Machine-learning estimates, not calculations

Crystal; Method; Remark; Work of separation [J m⁻²]
film of HoRh (110) on TiO2 (110) (P42/mnm); ML-predicted r2SCAN+rVV10; this method failed a lab check: work of separation; 2.1
NaCl (001)/Al (001) interface; ML-predicted r2SCAN+rVV10; this method failed a lab check: a work of adhesion's change between two substrates; 0.3